Rh4Ca3P4 in #71 by ML-DFT-r2SCAN -> reflectance (650 nm) 52.4 %